Machine-learning estimates for real and hypothetical materials (not calculations)

Formula	Theory	Unrelaxed work of separation [J/m²]
1L MoSe2 on a Pd(110) electrode	ML-r²SCAN+rVV10	1.5
1L α-In2Se3 (octahedral In down) on an Y(10-10) electrode	ML-r²SCAN+rVV10	6.3
1L PtSe2 on an Au(110) electrode	ML-r²SCAN+rVV10	1.0
1L PtSe2 on an Au(100) electrode	ML-r²SCAN+rVV10	0.9